## Sn$_{4}$As$_{3}$/diamond(001) Schottky junction
ML-r²SCAN results
interface energy: 4.12 J/m²

## Rb3GdV2O8 (space group P3)
ML-r²SCAN results
remark: without LO-TO splitting
top optical phonon: 926 cm-1

## Yb3Si (space group Pnma), (001) surface
ML-r²SCAN results
work function: 2.90 eV

## YZr6Ni7Al3Bi4 (space group R3)
ML-r²SCAN results
shear modulus: 71 GPa

## non-crystalline Zr$_{82}$Bi$_{18}$
ML-r²SCAN results
remark: a learned potential made the glass
formation energy: -0.09 eV/atom

## ClHINa (space group No. 100)
ML-r2SCAN+rVV10 results
estimated band gap: 4.36 eV

## R-3m Y2C(0001) on Pnma Ba2Sn(001)
ML-r2SCAN+rVV10 with HSE06 band edges results
remark: this method failed a lab check
electron barrier: 0.17 eV

## B$_{4}$Ba$_{2}$Co$_{2}$O$_{11}$ (space group No. 2)
ML-r2SCAN0 results
remark: without LO-TO splitting
top optical phonon: 1488 cm-1

## RbTiO(AsO4) (space group Pna21), (010) surface, from the bulk band edges
ML-HSE results
ionization energy: 6.94 eV

## Mg$_{2}$S$_{4}$SeZn$_{3}$ (space group No. 119), Al replacing Mg ($\mathrm{Al_{Mg}}$)
ML-r2SCAN with HSE06 band edges results
remark: further charges may be stable
transition level above valence band (+1/0): 3.46 eV

## CuBi–a-ZrO$_{2}$ interface
ML-r²SCAN results
remark: a learned potential made the glass
unrelaxed work of separation: 0.16 J/m²

## hafnium niobium nitride HfNbN (space group No. 156), $\mathrm{Nb_{i}}$ diffusion, path: the easiest
ML-r2SCAN on a learned potential's paths results
migration barrier: 0.83 eV